# Machine-learning estimates for known or invented materials

Formula; Space group; Theory; Predicted band gap [eV]
BiI6K2Tl; R3; ML-HSE; 2.67
Ba3CaCuGe6O17; Ama2; ML-HSE; 4.22
Mg8Te9Zn; P3m1; ML-HSE; 2.69
P2ScY; Pmmn; ML-HSE; 0.00
CdRhSe2; P-4m2; ML-HSE; 0.00
Al2Ca3GdH18K3; Imm2; ML-HSE; 3.79
Cl14K3NpSe; R-3; ML-HSE; 2.00
AsHf3MoNi2Sn3; Cmc2_1; ML-HSE; 0.00
Hf4In7Te16Zn; P2/m; ML-HSE; 0.00
Ba3BiPd; P2_1/m; ML-HSE; 0.00
Ca3OSr; Cmmm; ML-HSE; 0.00
Ca2MgWO6; R3; ML-HSE; 4.88